Values estimated by a neural network for possibly hypothetical materials.

Calculations on SrNi3As2Pb3S12 in P-1, triclinic with ML-r2SCAN+rVV10 yield an effective mass of electrons of 2.06 m0.